{"compound": "Ni15Sb4Zr(110) surface", "space_group": "#123", "method": "ML-r²SCAN", "surface energy [J/m²]": 1.65}
{"compound": "amorphous GaZnSnTiOx (Ga:Zn:Sn:Ti = 48:27:17:8)", "method": "ML-r2SCAN+rVV10", "remark": "a learned potential made the glass", "density [g/cm³]": 5.52}
{"compound": "As2Ge3Te", "space_group": "#194", "method": "ML-r2SCAN+rVV10", "bulk modulus [GPa]": 37.5}
{"compound": "amorphous MgSiTaZnOx (Mg:Si:Ta:Zn = 39:24:20:17)", "method": "ML-r2SCAN with HSE06's shift", "remark": "a learned potential made the glass; this method failed a lab check", "estimated Tauc gap [eV]": 5.09}
{"compound": "Fe–B–P glass (65 at.% Fe, 24 at.% B and 11 at.% P)", "method": "ML-r²SCAN", "remark": "a learned potential made the glass", "density [g/cm³]": 6.89}
{"compound": "Co6SiW5(11-23) surface", "space_group": "#166", "method": "ML-r²SCAN", "adsorption energy of H by r2SCAN [eV]": -0.95}
{"compound": "GaAsSb (Sb content 68.75%)/InGaAs (In content 25%) heterojunction grown on InP0.75Sb0.25(110)", "method": "ML-HSE06 + SOC", "remark": "this method failed a lab check", "electron barrier from the first layer into the second [eV]": -0.60}
{"compound": "ErVO4 (erbium vanadate)", "space_group": "#141", "system": "vacancy-mediated vanadium self-diffusion, ion charge: 2, path: the easiest", "method": "ML-HSE06 on a learned potential's paths", "migration barrier [eV]": 1.91}
{"compound": "amorphous Zr66Y34 oxynitride with 17% N", "method": "ML-r2SCAN+rVV10", "remark": "a learned potential made the glass", "density [g/cm³]": 5.37}
{"compound": "Hf2Al3C4", "space_group": "P63/mmc", "system": "(0001) surface", "method": "ML-RPBE", "adsorption energy of C by RPBE [eV]": 2.63}
{"compound": "K2Hf3O7", "space_group": "P21/m", "method": "ML-r²SCAN", "formation energy [eV per atom]": -3.30}
{"compound": "InP/InGaP (In content 68.75%) heterojunction grown on In0.625Al0.375As(001)", "method": "ML-HSE06 + SOC", "remark": "this method failed a lab check", "electron barrier from the first layer into the second [eV]": 0.06}
{"compound": "As2La3Te", "space_group": "#164", "method": "ML-r²SCAN", "plasma energy in r2SCAN [eV]": 3.11}
{"compound": "CN2Th3", "space_group": "#164", "method": "ML-r²SCAN", "estimated band gap [eV]": 0.00}
{"compound": "Ta2B on β-Ga2O3(001)", "method": "ML-r2SCAN with HSE06 band edges", "remark": "this method failed a lab check", "electron barrier [eV]": 0.03}
{"compound": "Cl6IrRb2Tl", "space_group": "#28", "method": "ML-r2SCAN+rVV10", "electron effective mass [electron masses]": 1.18}